Compound & Theory & Specific mass [g/cc] \\
\hline
amorphous Si38Se62 & an ML model of a learned potential & 3.01 \\
amorphous Y44Al34Si22 oxide & an ML model of a learned potential & 3.90 \\